At the ML-r²SCAN level, RbSmO2 [R-3m] (remark: without LO-TO splitting) shows a top zone-centre optical mode of 456 cm^-1. According to ML-r²SCAN, PdAs2 deposited on AlSb(110) has a γ_int of 0.6 J/m². At the ML-r²SCAN level, Ga and Li on each other's sites in LiGaF4 [C2/c] (charge: 0) shows an E_f (close antisite pair) of 1.9 eV. At the ML-r2SCAN, averaged at 300 K, over all directions level, MgNiZrO4 [P1] shows a direction-averaged hole mass of 7 m_e. At the ML-HSE06+SOC level, the In0.375Ga0.625As0.5625P0.4375/Ge heterojunction grown on GaAs(001) (remark: this method failed a lab check) shows a valence band offset ΔEv (positive if lower in the second layer) of -0.6 eV. At the ML-r2SCAN with HSE06's shift level, glassy SiBiCaOx (Si:Bi:Ca = 52:44:4) (remark: a learned potential made the glass; this method failed a lab check) shows an estimated Tauc-plot optical bandgap of 4.2 eV. At the ML-r²SCAN level, ScY2Sn6 [P6/mmm] shows a bulk modulus K of 63 GPa. According to ML-r2SCAN+U, MgIr2Ru2Br12 [Cmm2] has a shear modulus μ of 12 GPa. At the ML-HSE06 level, InPO4 [Cmcm] shows an estimated energy gap of 4.4 eV. At the ML-r²SCAN level, Zn3In8Ga3Ni4Sn2 [Pccm] shows an E_f of -0.1 eV/atom. At the ML-r2SCAN+rVV10 level, glassy silicon potassium phosphorus oxide (K/(Si+K+P) = 0.14, P/(Si+K+P) = 0.08) (remark: a learned potential made the glass) shows a dens. of 2.2 g/cm3. At the ML model of a learned potential level, glassy As–Sb–Se (34 at.% As, 34 at.% Sb and 32 at.% Se) shows a dens. of 5.2 g/cm3. At the ML-r2SCAN+rVV10 level, the Ca2N/monolayer SnSe junction shows a work per unit area to rigidly separate the interface of 2.3 J/m². At the ML model of the study of adsorption in HSE06 (starting from r2SCAN's structures) level, GeIrO4 (10-1) [P2/m] shows a ΔE_ads(CH3) at the HSE06 level of -0.1 eV. According to ML-r2SCAN+rVV10 with HSE06 band edges, bismuth substituting for selenium in Ga2SbSe4 [P4/nnc] (in the growth that favours it most) (remark: further charges may be stable) has an E_form (EF at midgap) of 1.1 eV. According to ML-r²SCAN, the (010) surface of Zn20Al19As18P3S20 [Cm] has a specific surface energy of 0.7 J/m².